Estimated by a model fitted to DFT

{"formula": "P6/mmm LaGa2(10-12) on Fm-3m Ag(110)", "xc": "ML-estimated r2SCAN+rVV10", "W_sep [J/m^2]": 2.01}
{"formula": "tetragonal SnO2(100) deposited on tetragonal AlInP2(112) [zincblende (110)]", "xc": "ML-estimated r2SCAN+rVV10", "W_sep [J/m^2]": 1.52}
{"formula": "cubic TmMg(100) deposited on monoclinic Sc2Si2O7(110)", "xc": "ML-estimated r2SCAN+rVV10", "remark": "this method failed a lab check: work of separation", "W_sep [J/m^2]": 1.59}
{"formula": "NaCl-type HoS(100) deposited on tetragonal Zr3Te(100)", "xc": "ML-estimated r2SCAN+rVV10", "W_sep [J/m^2]": 1.74}
{"formula": "fluorite-type DyH2(110) deposited on rhombohedral B13C2(01-12)", "xc": "ML-estimated r2SCAN+rVV10", "W_sep [J/m^2]": 3.29}
{"formula": "rhombohedral La4Ti3O12(10-14) deposited on monoclinic Ag2ZnSiO4(010)", "xc": "ML-estimated r2SCAN+rVV10", "W_sep [J/m^2]": 1.28}
{"formula": "cubic CoCr2O4(100) deposited on hexagonal InN(11-20)", "xc": "ML-estimated r2SCAN+rVV10", "W_sep [J/m^2]": 2.89}
{"formula": "Fm-3m Cu(111) on R-3 CaPtF6(11-20)", "xc": "ML-estimated r2SCAN+rVV10", "remark": "this method failed a lab check: work of separation", "W_sep [J/m^2]": 0.99}
{"formula": "P63/mmc Nb2GaC(10-10) on Pm-3m TmIn3(100)", "xc": "ML-estimated r2SCAN+rVV10", "W_sep [J/m^2]": 1.97}
{"formula": "tetragonal TiAl3(112) deposited on CsCl-type PrMg(110)", "xc": "ML-estimated r2SCAN+rVV10", "W_sep [J/m^2]": 2.15}
{"formula": "Pmmn Cu3Ge(001) on Pm-3m PrMg(110)", "xc": "ML-estimated r2SCAN+rVV10", "W_sep [J/m^2]": 2.27}
{"formula": "C2/m MgV2O6(001) on F-43m BN(110)", "xc": "ML-estimated r2SCAN+rVV10", "W_sep [J/m^2]": 1.78}
{"formula": "hexagonal Ta2AlC(0001) deposited on ε-GaSe(0001)", "xc": "ML-estimated r2SCAN+rVV10", "remark": "this method failed a lab check: work of separation", "W_sep [J/m^2]": 1.51}
{"formula": "P3121 Te(10-10) on I-42d CuAlTe2(110)", "xc": "ML-estimated r2SCAN+rVV10", "W_sep [J/m^2]": 0.44}
{"formula": "CuAu-I-type MnPt(001) deposited on trigonal NiTe2(0001)", "xc": "ML-estimated r2SCAN+rVV10", "W_sep [J/m^2]": 2.15}
{"formula": "TiSi2(010) (Cmcm) deposited on tetragonal FePd(001)", "xc": "ML-estimated r2SCAN+rVV10", "W_sep [J/m^2]": 4.52}